# Values estimated by a neural network for real and hypothetical materials

Ga₈Zn₃Sr₃ (#12) was studied in ML-DFT (r2SCAN), where its free-carrier plasma frequency equals 4.04 eV.